Co₂Mn₃O₇ in P-1, triclinic, neutral V_O center, O-rich by ML-r2SCAN -> formation enthalpy 3.54 eV
SrTeO₄ in P2₁/c, monoclinic, neutral V_Te center, Te-rich by ML-r2SCAN -> formation enthalpy 9.21 eV
CaPdIrO₆ in P-31c, trigonal, neutral V_O center, O-rich by ML-r2SCAN -> formation enthalpy 2.23 eV
ZnW₂O₄ in Fd-3m, cubic, neutral V_W center, W-rich by ML-r²SCAN+U -> formation enthalpy 1.12 eV
Mn₂FeGa₃ in P4/mmm, tetragonal, neutral V_Mn center, Mn-rich by ML-r2SCAN -> formation enthalpy 0.85 eV
bcc Tc, neutral V_Tc center, Tc-rich by ML-r2SCAN -> formation enthalpy 2.37 eV
F₂AuN in Cmcm, orthorhombic, neutral V_Au center, Au-rich by ML-r2SCAN -> formation enthalpy 1.17 eV
HfPtGe in F-43m, cubic, neutral V_Pt center, Pt-rich by ML-r2SCAN -> formation enthalpy 3.80 eV